Estimates for ideal, clean interfaces

Within surrogate r2SCAN+rVV10, cubic VH₂(111) deposited on tetragonal Y₂BiO₂(103) is found to have a work of separation of 1.24 J/m². hexagonal GaN(101̄0) deposited on antiperovskite K₃OI(100) was studied in surrogate r2SCAN+rVV10, where its work of separation equals 1.67 J/m². rhombohedral SrNiF₆(112̄0) deposited on tetragonal BiOF(001) was studied in surrogate r2SCAN+rVV10, where its work of separation equals 0.54 J/m². orthorhombic ZrSi(010) deposited on cubic RuAl(100) was studied in surrogate r2SCAN+rVV10, where its work of separation equals 5.25 J/m².